Q: What does ML-r2SCAN meta-GGA give for a MnSi/Ga$_{2}$AsSb(110) stack?
A: The γ$_{int}$ is 2.0 J/m².

Task: estimate the ML-r2SCAN+rVV10 result for hexagonal CdLi$_{2}$Cs$_{2}$SiTe$_{9}$ (space group P6$_{3}$/m) (at T = 300 K).
Answer: lattice thermal conductivity without isotope scattering 0.3 W/(m·K)

Q: What does ML-r2SCAN meta-GGA give for PrPtSi (space group P63mc)?
A: The resistivity ρ at 300 K is 67 μΩ cm.

Q: What does ML-r2SCAN meta-GGA give for amorphous Si$_{0.4}$Mg$_{0.27}$Sc$_{0.19}$Y$_{0.14}$O$_{1.025}$N$_{0.36}$ (remark: a learned potential made the glass)?
A: The formation energy E$_{f}$ is -2.7 eV/atom.

Task: estimate the ML-HSE06 hybrid DFT result for the point defect S$_{N}$ in monoclinic NbSN (space group P2$_{1}$/c) (remark: further charges may be stable).
Answer: charge-state transition level (+1/0) referenced to the VBM 1.5 eV

Task: estimate the ML-r2SCAN+rVV10 with HSE06 band edges result for the I$\bar{4}$2d CuAlSe$_{2}$(110)/F$\bar{4}$3m CdTe(100) heterojunction, fit 2.
Answer: VBO (film − the substrate) -0.3 eV

Task: estimate the ML-r2SCAN meta-GGA result for amorphous Fe$_{57}$Nb$_{30}$B$_{13}$ (remark: a learned potential made the glass).
Answer: ΔE$_{f}$ 0.1 eV/atom

Task: estimate the ML-r2SCAN+U result for rhombohedral MnZn$_{2}$F$_{6}$ (space group R3).
Answer: estimated electronic band gap 3.1 eV

Task: estimate the ML-r2SCAN meta-GGA result for the (110) facet of tetragonal MoY$_{2}$O$_{6}$ (space group I4$_{1}$/acd) (from the bulk band edges).
Answer: valence band maximum below the vacuum level 7.0 eV

Task: estimate the ML-r2SCAN+rVV10 result for the (010) surface of BaZn2P2 (space group Pnma).
Answer: valence band maximum below the vacuum level 3.8 eV

Q: What does ML-r2SCAN meta-GGA give for NbSi (space group P21/m)?
A: The E$_{f}$ is -0.6 eV/atom.

Q: What does ML-r2SCAN+rVV10 give for a film of Bi(0001) on cubic perovskite-structured SrMoO$_{3}$(110) (remark: this method failed a lab check)?
A: The work of separation W$_{sep}$ is 0.6 J/m².

Task: estimate the ML-r2SCAN meta-GGA result for the (0001) surface of TaGa2Ge2 (space group P63/mmc).
Answer: vacuum work function 4.6 eV

Q: What does ML-HSE06 hybrid DFT give for the point defect F$_{O}$ in rhombohedral ordered LiTa$_{0.125}$Nb$_{0.875}$O$_{3}$ (space group R3) (remark: further charges may be stable)?
A: The charge-state transition level (+1/0) referenced to the VBM is 4.4 eV.

Task: estimate the ML-r2SCAN+rVV10 result for C17H16O5 (space group P-1).
Answer: effective mass of electrons 9 m_0

Task: estimate the ML-r2SCAN+rVV10 with HSE06 band edges result for a film of Ta(110) on rock salt-structured CaO(110).
Answer: Schottky barrier height for electrons 1.2 eV

Q: What does ML-r2SCAN on a learned potential's paths give for Ba$_{i}$ diffusion in hexagonal baria (space group P6$_{3}$mc) (ion charge: 2, path: the easiest)?
A: The activation energy for migration is 0.3 eV.

Q: What does ML-HSE06 hybrid DFT give for LiAsO3 (space group R3)?
A: The high-frequency relative permittivity is 3.2.

Task: estimate the ML-r2SCAN meta-GGA result for Y5Sb3 (space group P4/nmm).
Answer: K$_{0}$ 67 GPa

Task: estimate the ML-HSE06 + SOC result for In$_{0.4375}$Ga$_{0.5625}$As$_{0.5}$Sb$_{0.5}$/In$_{0.3125}$Al$_{0.6875}$As$_{0.1875}$P$_{0.8125}$ (substrate: GaAs(001)) (remark: this method failed a lab check).
Answer: CBO (second layer − the first layer) 0.2 eV

Q: What does an ML model of the study of adsorption in HSE06 (starting from r2SCAN's structures) give for the (103) surface of AgZn2InTe4 (space group I-42m)?
A: The ΔE$_{ads}$(NH$_{3}$) at the HSE06 level is -0.9 eV.

Q: What does ML-r2SCAN+rVV10 give for trigonal Ga$_{2}$NbK$_{2}$Cl$_{10}$ (space group P$\bar{3}$1c)?
A: The estimated electronic band gap is 1.1 eV.

Q: What does ML-r2SCAN meta-GGA give for orthorhombic Fe$_{2}$CuS$_{3}$ (space group Pnma) (remark: without LO-TO splitting)?
A: The highest optical phonon frequency at Γ is 379 1/cm.

Q: What does ML-r2SCAN meta-GGA give for the (021) facet of orthorhombic RhCd$_{10}$Zr$_{6}$Sr$_{2}$F$_{52}$ (space group P2$_{1}$2$_{1}$2)?
A: The specific surface energy is 0.5 J/m².